Estimates, from a fitted model

For each compound: ML-estimated thermal conductivity [W/(m K)]; ML-estimated Debye temperature [K]; ML-estimated bulk modulus K [GPa]
Ca0.9Mg0.1CO3: 2.4, 502, 76
CuScTe2: 2.0, 215, 47
Yb2Er2Nd2Si6O21: 3.5, 473, 140
K3Cs2Ca4F13: 1.9, 347, 46
Ce0.4La0.6Te1.85: 7.0, 197, 56
Zr0.8V0.2SbPd: 1.9, 238, 110
VCu3Se2.01S1.99: 3.1, 275, 44
RbCo2Br5: 0.9, 134, 14